Machine-learning estimates, not calculations

Nb₂O₅(100) with a SrPd₂(111) overlayer; ML-estimated r2SCAN+rVV10 (remark: this method failed a lab check: work of separation); ideal work of separation (W_sep) 1.52 J m-2
Nb₆C₅(110) with a TmTl(100) overlayer; ML-estimated r2SCAN+rVV10; ideal work of separation (W_sep) 3.43 J m-2
Fd-3m ScNi2(111) on Cmcm TiSi2(001); ML-estimated r2SCAN+rVV10; ideal work of separation (W_sep) 3.93 J m-2
Immm V3B4(001) on P42/mnm MgTa2O6(100); ML-estimated r2SCAN+rVV10 (remark: this method failed a lab check: work of separation); ideal work of separation (W_sep) 2.01 J m-2
FeAl₆(001) with a TiTc(110) overlayer; ML-estimated r2SCAN+rVV10; ideal work of separation (W_sep) 4.07 J m-2
Sr(001) on NbC(001) (rock salt structure); ML-estimated r2SCAN+rVV10 (remark: this method has passed no lab check, and failed one on pairs that react); separation work 1.38 J m-2
AlB₂(0001) with a CoSn₂(110) overlayer; ML-estimated r2SCAN+rVV10; ideal work of separation (W_sep) 2 J m-2
PtCoO₂(0001) with an YMg(100) overlayer; ML-estimated r2SCAN+rVV10; ideal work of separation (W_sep) 5.89 J m-2
CdCN₂(011̄2) with an AlGa₃N₄(010) [wurtzite (11-20)] overlayer; ML-estimated r2SCAN+rVV10; ideal work of separation (W_sep) 0.92 J m-2
Mg(0001)/GeO₂(0001) (quartz type); ML-estimated r2SCAN+rVV10 (remark: this method failed a lab check: a work of adhesion's change between two substrates); separation work 0.4 J m-2
Fm-3m TaN(100) on I4/mmm Mn2Au(110); ML-estimated r2SCAN+rVV10; ideal work of separation (W_sep) 2.23 J m-2
Pm-3m HoRh(110) on P63/mmc SrCuAs(10-12); ML-estimated r2SCAN+rVV10 (remark: this method failed a lab check: work of separation); ideal work of separation (W_sep) 1.78 J m-2
LiI(111) with a Ge₂As₂Te₅(0001) overlayer; ML-estimated r2SCAN+rVV10; ideal work of separation (W_sep) 0.31 J m-2
SrF₂(111) with an Ag₂F(101̄0) overlayer; ML-estimated r2SCAN+rVV10 (remark: this method failed a lab check: work of separation); ideal work of separation (W_sep) 0.54 J m-2
Sc₂Si₂O₇(110) with a TlInS₂(0001) overlayer; ML-estimated r2SCAN+rVV10; ideal work of separation (W_sep) 0.23 J m-2
P4/mmm NbRu(111) on P6/mmm YCu5(10-10); ML-estimated r2SCAN+rVV10; ideal work of separation (W_sep) 3.54 J m-2
MgPd(100) with a Ta₂C(0001) overlayer; ML-estimated r2SCAN+rVV10; ideal work of separation (W_sep) 4.12 J m-2
Nb₅Te₄(110) with a NbRu(101) overlayer; ML-estimated r2SCAN+rVV10; ideal work of separation (W_sep) 2.34 J m-2
ZnGa₂O₄(100) with a Ba₃TiS₅(001) overlayer; ML-estimated r2SCAN+rVV10; ideal work of separation (W_sep) 1.76 J m-2
Pm-3m RuAl(100) on P42/mnm RuO2(110); ML-estimated r2SCAN+rVV10; ideal work of separation (W_sep) 3.3 J m-2
ScAlO₃(100) with a Sr₃SiO(100) overlayer; ML-estimated r2SCAN+rVV10; ideal work of separation (W_sep) 1.2 J m-2
Fe₄N(111) with a TiIr₃(100) overlayer; ML-estimated r2SCAN+rVV10; ideal work of separation (W_sep) 5.45 J m-2
Mo₃Ge(111) with a V₃Sn(111) overlayer; ML-estimated r2SCAN+rVV10; ideal work of separation (W_sep) 5.78 J m-2
Fm-3m ThN(100) on I-43d Y2C3(100); ML-estimated r2SCAN+rVV10; ideal work of separation (W_sep) 2.02 J m-2